Machine-learning estimates for materials that may not exist (not simulated directly).

Formula; Space group; Functional; Remark; Result
cubic NaCl (100)/cubic Y₂O₃ (110) interface; -; ML-r²SCAN+rVV10; this method failed a lab check; interfacial work of separation 0.60 J m⁻²
PaLu₂AsO₈; C2/m; ML-r²SCAN, quasi-harmonic to first order; -; αV/3 at 300 K (r2SCAN) 7.0 10⁻⁶/K
PbTiO4; Pbcn; ML-DFT-r2SCAN; -; incompressibility 173 GPa
cubic Nb₃Au (111)/cubic LaRu₂ (110) interface; -; ML-r²SCAN+rVV10; this method failed a lab check; interfacial work of separation 4.61 J m⁻²